Learned estimates of DFT results.

At the ML-HSE06+D3 level, Co₄SnSe₈ (F-43m) shows a formation energy of -0.38 eV per atom.
At the ML-r²SCAN level, NaCa₃Sb₈ (R3m) shows a formation energy of -0.54 eV per atom.
According to ML-r²SCAN, Ti₄Ru₂AuPb₂ (I4/mmm) has a formation energy of -0.37 eV per atom.
At the ML-r²SCAN+rVV10 level, Li₃Ag₄Cd₆In₇S₂₀ (I-4) shows a formation energy of -0.78 eV per atom.
According to ML-r²SCAN, Sc₅Nb₂Sn (Cmmm) has a formation energy of -0.15 eV per atom.
According to ML-r²SCAN, Ta₇Nb₅Ni₁₄Ge₇W₃ (I4/m) has a formation energy of -0.39 eV per atom.
According to ML-r²SCAN, Sc₄Ga₁₄Fe₂₁SeS₁₈ (R-3m) has a formation energy of -0.59 eV per atom.
According to ML-r²SCAN, Mg₂Sc₂Te₅ (P-1) has a formation energy of -1.25 eV per atom.
At the ML-r²SCAN+rVV10 level, Ir₂Pt (Pm-3m) shows a formation energy of 0.06 eV per atom.
According to ML-r²SCAN, W₄ReSi₁₀ (I4/m) has a formation energy of -0.27 eV per atom.
According to ML-r²SCAN, Ba2SnHfO6 (Fm-3m) has a formation energy of -3.08 eV per atom.
At the ML-r²SCAN level, Al₂Fe₄ReSi₄ (I4/mmm) shows a formation energy of -0.27 eV per atom.
According to ML-r²SCAN, Be₂Te₃O₈ (P2₁) has a formation energy of -1.63 eV per atom.
At the ML-r²SCAN+rVV10 level, Cs₂LiErBr₆ (P2₁/c) shows a formation energy of -2.10 eV per atom.
According to ML-r²SCAN, FeCuPb₈S₁₃ (R3) has a formation energy of -0.42 eV per atom.
At the ML-r²SCAN level, Ca3YB6P2Ru4Rh4 (I-4m2) shows a formation energy of -0.79 eV per atom.